Estimates for ideal, clean interfaces

According to ML-predicted r2SCAN+rVV10, I4/mmm TiH2(101) on P63/mmc Tc(10-11) has a work of interfacial separation of 3.96 J m⁻².